Ac2Ba2NiO12Te2 (space group R-3) by ML-r2SCAN+U and HSE06 → refractive index 1.95